Estimates, from a fitted model

compound | ML-estimated formation enthalpy [eV atom⁻¹]
AlNbIr (#194) = -0.70
Rb3P = -0.34
Ge2Ru = -0.27
CsCBi = 0.08
Cd2Rh = -0.20
Nb9.88Ru3.12 = -0.23
ErTlCrH2S4 = -0.97
InPt5 = -0.22